ML-r2SCAN+rVV10 predicts that glassy As₀.₅₈Ga₀.₂₄Ge₀.₁₈ (remark: a learned potential made the glass) has a Young modulus of 54 GPa.
an ML model of the study of a defect (r2SCAN+rVV10, against HSE06's band edges) gives the F_O defect in BiLuO₃ (R-3, rhombohedral) (remark: further charges may be stable) a defect formation energy at mid-gap under the most favorable growth conditions of 0.30 eV.
ML-r2SCAN+rVV10 gives bilayer Nb₃IrS₈ (remark: this method failed a lab check) a reversible work of separation per unit interface area of 0.354 J m⁻².
ML-r2SCAN+rVV10 predicts that BaBiO₃(010) covered by CaIn₂P₂(0001) (remark: this method failed a lab check) has a work of separation (WoS) of 2.07 J m⁻².